# Properties predicted by machine learning for real and hypothetical materials

ML-r2SCAN meta-GGA run on orthorhombic Sr2Pt2Ag (space group Immm) finished: interband ε2 (2 eV) = 10.7
ML-r2SCAN meta-GGA run on tetragonal MgRu2Ag (space group P4/mmm) finished: interband ε2 (2 eV) = 29.3
ML-r2SCAN meta-GGA run on tetragonal ZrTiCoAs2 (space group I-4m2) finished: interband ε2 (2 eV) = 18.2
ML-r2SCAN meta-GGA run on ScHfOIr (space group F-43m) finished: interband ε2 (2 eV) = 9.8
ML-r2SCAN meta-GGA run on rhombohedral Co3CuBeSi3 (space group R3) finished: interband ε2 (2 eV) = 18.6
ML-r2SCAN meta-GGA run on orthorhombic Ca2Ga5Co6Sn8Pt (space group Amm2) finished: interband ε2 (2 eV) = 24.5
ML-r2SCAN meta-GGA run on rhombohedral SrSc2Ir9 (space group R-3m) finished: interband ε2 (2 eV) = 33.3
ML-r2SCAN meta-GGA run on cubic HfAu3Os (space group Pm-3m) finished: interband ε2 (2 eV) = 22.7
ML-r2SCAN meta-GGA run on tetragonal SrAuGe3 (space group I4mm) finished: interband ε2 (2 eV) = 19.7
ML-r2SCAN meta-GGA run on tetragonal YPtSb3 (space group I4mm) finished: interband ε2 (2 eV) = 25.4
ML-r2SCAN meta-GGA run on monoclinic Sc6SnSi2S3 (space group C2/m) finished: interband ε2 (2 eV) = 14.2
ML-r2SCAN+rVV10 run on monoclinic La4InTe2S (space group P2/m) finished: interband ε2 (2 eV) = 6.46